| crystal | space group | case | method | remark | result |
|---|---|---|---|---|---|
| Sc2Fe3Co | P63/mmc | - | ML-r²SCAN | - | Drude plasma energy ħΩ_p 3.02 eV |
| face-centered cubic vanadium | - | dilute W dopant | ML-r²SCAN | - | enthalpy of dissolution of the solute from its elemental form -0.15 eV |
| Li3Al3Zn6Te8S4 | P1 | - | ML-r²SCAN+rVV10 | - | hole effective mass m<sub>h</sub>* 0.77 m_0 |
| (0001)-oriented rhombohedral HgSc7Cl12 surface | R-3 | from the bulk band edges | ML-r²SCAN | - | IP 3.93 eV |
| Hf<sub>3</sub>RhC<sub>4</sub> | Cmmm, orthorhombic | - | ML-r²SCAN | - | bulk modulus 259 GPa |
| amorphous Sb<sub>26</sub>Se<sub>62</sub>Si<sub>12</sub> | - | - | ML-r²SCAN+rVV10 | a learned potential made the glass | elastic modulus (E) 16.0 GPa |
| Au<sub>8</sub>Si(0001) surface | P6<sub>2</sub>22, hexagonal | - | ML-r²SCAN | - | WF 5.10 eV |
| Al(001)–KTaO<sub>3</sub>(110) interface | - | - | ML-r²SCAN+rVV10 with HSE06 band edges | - | barrier height Φ<sub>Bn</sub> -0.55 eV |